ML-r2SCAN+rVV10 predicts that Cs2ReCl6 [P-1] has a ΔE to next CB (same spin) of 0.04 eV.
ML-r2SCAN meta-GGA gives Zr2LiO2N [No. 164] (300 K) a Γ_4ph as a percentage of Γ_total for heat-carrying phonons of 13.2.